Rough figures, taken from calculations and perturbed at random

At the approximate HSE06 level, phosphorus on the silicon site paired with phosphorus replacing a silicon atom in β-Si3N4 (remark: some electrons of P_Si–P_Si(-4) may be the host's own; P_Si–P_Si(-4) may not be converged) shows a E(-2/-4) − E_VBM of 4.9 eV. At the approximate HSE06 level, Ca at a Ga site paired with a Cl atom occupying an O site in monoclinic Ga2O3 shows a +1/0 level, VBM-referenced of 0.34 eV. At the approximate HSE06 level, substitutional Al on the Ti sublattice next to Mg replacing a Ti atom in rutile TiO2 (P42/mnm) (remark: sensitive to the host's soft mode) shows a location of ε(0/-3) above the valence band edge of 1.04 eV. According to approximate HSE06, a complex of a vacant Sc site and the Zr_Sc substitutional defect at nearest-neighbour separation in bixbyite Sc2O3 (remark: the host may rearrange around Zr_Sc–v_Sc(+1)) has a thermodynamic +1/-2 level above the valence band of 1.88 eV. At the approximate HSE06 level, C on the O sublattice directly beside Ga substituting for Hf in HfZrO4 (Pc) (an ordered alloy) (remark: the host may rearrange around C_O–Ga_Hf(+5); C_O–Ga_Hf(+5) may not be converged) shows a +5/+3 level, VBM-referenced of 2.24 eV. At the approximate HSE06 level, N on O's site in B1 MgO shows a thermodynamic charge transition level (0/-1) from the valence band of 2.32 eV. At the approximate HSE06 level, a nearest-neighbor pair of a Sr_Hf substitution and Al in place of one Hf atom in monoclinic HfO2 (remark: the host may rearrange around Al_Hf–Sr_Hf(+1); a lower state of Al_Hf–Sr_Hf(+1) may be missing; the host may rearrange around Al_Hf–Sr_Hf(0)) shows a (+1/0) level measured from the valence band maximum of 1.05 eV. According to approximate HSE06, a nearest-neighbor pair of a V_Al vacancy and a Si_Al substitution in α-Al2O3 (remark: Si_Al–v_Al can rearrange into a lower defect) has an energy of the 0/-1 transition above the valence band top of 1.34 eV. According to approximate HSE06, the V_O-V_Zr complex in monoclinic ZrO2 (P21/c) has a transition level above valence band (-2/-3) of 4.98 eV. According to approximate HSE, a vanadium substitutional on Si next to the H interstitial in 4H-silicon carbide has a (2+/+) CTL above the VBM of 0.92 eV. According to approximate HSE06, Ge on Al's site next to a vacancy of N in wurtzite AlN has a ε(+1/0) − E_V of 3.27 eV. According to approximate HSE06, a single Sr atom replacing La and Sr occupying one La site side by side in rhombohedral LaAlO3 (remark: the host may rearrange around Sr_La–Sr_La(+1)) has a location of ε(+1/0) above the valence band edge of 0.47 eV.